Machine-learned estimates follow: all values approximate what the named method would give, and none is a calculation or measurement. Some random noise has been added.

Applied to Ga(010)/Al2O3(01-12) (corundum structure) with 4.1 Al atoms per square nanometre between film and substrate (remark: not checked against measurements), ML-estimated r2SCAN gives the work of separation (relaxed separated slabs minus the joined interface, per unit area, with the impurity on its preferred side) as 0.62 J/m².
Entry for W(110) bonded to TaN-ended ε-Fe2N-type Ta2N(10-11) with Zr impurities at 4.2e14 cm⁻² in between (remark: this method has passed no lab check, and failed one on pairs that react): ML-estimated r2SCAN+rVV10 interfacial work of separation (both surfaces relaxed, impurity retained by the one that binds it more strongly) = 3.7 J/m².
The ML-estimated r2SCAN interfacial work of separation for the interface between Al(111) and rock salt-type LiF(001) containing S impurities at 3.5e14 cm⁻² (remark: not checked against measurements) is 0.1 J/m².
Within ML-estimated r2SCAN, the relaxed work of separation for a layer of CoAl(110) on a substrate of ZrSi(111) (FeB structure) with H at 0.56 monolayer coverage sandwiched between them (remark: not checked against measurements) comes to about 1.7 J/m2.
We consider the Rh(111)/LaAlO3(10-10) (rhombohedral perovskite structure) interface after the addition of H at 0.38 monolayer coverage (remark: not checked against measurements), for which the ML-estimated r2SCAN relaxed work of separation (impurity left on the energetically preferred surface) is 0.5 J/m².
The ML-estimated r2SCAN data give the work of separation (relaxed separated slabs minus the joined interface, per unit area, with the impurity on its preferred side) for the Cd(0001)-on-YF3(010) (β-YF3 structure) interface carrying Mn at a dose of 2.4e14 cm^-2 (remark: not checked against measurements) as 0.0 J/m².
For reference, the ML-estimated r2SCAN+rVV10 relaxed interfacial work of separation for Ru(0001) on YF3(001) (β-YF3 structure) with B at a coverage of 0.29 ML trapped beneath the film (remark: this method failed a lab check: a work of adhesion's change between two substrates) is 0.94 J/m².
Note on CaSnO3(001) (orthorhombic perovskite structure) coated with Ir(111), with 2.2 atoms/nm² of Cl at the boundary (remark: this method failed a lab check: a work of adhesion's change between two substrates): relaxed work of adhesion with ML-estimated r2SCAN+rVV10 is 0.9 J/m2.
Within the ML-estimated r2SCAN+rVV10 approximation, the relaxed separation work (lower of the values for leaving the impurity on the film or on the substrate) for the Hf(0001)/Fe2P-type Pd2Si(11-21) stack with Al at a coverage of 1/4 ML between the layers (remark: this method has passed no lab check, and failed one on pairs that react) takes the value about 3.9 J/m2.
The ML-estimated r2SCAN value of the relaxed work of separation for Ta(110) in contact with HfO2(110) (polar orthorhombic hafnia structure) across an interface containing 10.9 B atoms per square nanometre (remark: not checked against measurements) is about 0.98 J/m².
The impurity-modified work of separation obtained with ML-estimated r2SCAN+rVV10 for Mo(110)/NbB(010) (CrB structure) with 3.6e14 atoms/cm² of F between film and substrate (remark: this method has passed no lab check, and failed one on pairs that react) is 3.0 J/m².
Modelling the Ru(0001)/BaO-ended BaSnO3(001) (cubic perovskite structure) interface with O at a dose of 1.2e15 cm^-2 (remark: not checked against measurements) with ML-estimated r2SCAN, one finds that the relaxed work of separation (cost per unit area of detaching the film, with the impurity on the more favourable face) is 0.0 J/m2.
The ML-estimated r2SCAN+rVV10 value of the relaxed work of adhesion for the Be(0001)/B-ended aluminium diboride-type NbB2(0001) interface after the addition of 6.9 atoms of F per square nanometre (remark: this method has passed no lab check, and failed one on pairs that react) is 2.69 J/m².
For a film of Fe(110) on PdCoO2(01-12) (delafossite structure) with 9.3 atoms/nm² of N at the interface (remark: this method has passed no lab check, and failed one on pairs that react), we find the ML-estimated r2SCAN+rVV10 work of separation to be 1.71 J/m².
